Task: estimate the ML-r2SCAN result for Ba and Y on each other's sites in Ba11Y6S3 in I4/mcm (charge: 0).
Answer: energy cost of swapping two nearby atoms 0.4 eV

Q: What does ML-r2SCAN give for Pd and Cr on each other's sites in Cr3Co4Pd12Pt6N2 in Cm (charge: 0)?
A: The energy cost of swapping two nearby atoms is 0.0 eV.

Q: What does ML-r2SCAN give for the Pt_Rh + Rh_Pt antisite pair in FeRh2Pt8 in C2/m, no. 12 (charge: 0)?
A: The energy cost of swapping two nearby atoms is 0.0 eV.

Task: estimate the ML-r²SCAN+rVV10 result for the Mg_Se + Se_Mg antisite pair in Mg3Be2Se10 in Pa-3, no. 205 (charge: 0).
Answer: energy cost of swapping two nearby atoms 2.9 eV